Output of a DFT surrogate for known or invented materials.

ML-r²SCAN run on YRu4ZnGa2 (#123) finished: plasma frequency = 4.17 eV
ML-r²SCAN run on SrTi6Al5ZnFe8 (Amm2) finished: plasma frequency = 1.83 eV
ML-r2SCAN+rVV10 run on ordered La3PTe0.5S1.5 (#12) finished: plasma frequency = 3.34 eV
ML-r²SCAN run on CoRuZnSn (#216) finished: plasma frequency = 4.52 eV
ML-r²SCAN run on Ba3In13Ge3C2 (#107) finished: plasma frequency = 3.38 eV
ML-r²SCAN run on SrZn4Mg5 (#123) finished: plasma frequency = 6.21 eV
ML-r2SCAN+rVV10 run on YSi2 (#129) finished: plasma frequency = 5.54 eV
ML-r²SCAN run on KMo3Se3 (#176) finished: plasma frequency = 1.79 eV
ML-r²SCAN run on ordered Mg0.5Hg0.5Ta2Bi10 (#139) finished: plasma frequency = 3.10 eV
ML-r²SCAN run on ordered Sc3Al0.5Ga4.5Re3Si (#71) finished: plasma frequency = 2.14 eV
ML-r²SCAN run on La2CuGe6 (#38) finished: plasma frequency = 3.61 eV
ML-r²SCAN run on CuPd5 (P-62m) finished: plasma frequency = 5.16 eV
ML-r²SCAN run on Ta2Co3Ir2Pt (#225) finished: plasma frequency = 2.85 eV
ML-r²SCAN run on HgSn3SbP (#11) finished: plasma frequency = 4.33 eV
ML-r²SCAN run on Ba6Mg4In5Si3Sn10 (P-4m2) finished: plasma frequency = 3.14 eV
ML-r²SCAN run on Y2RhPt16 (#160) finished: plasma frequency = 3.56 eV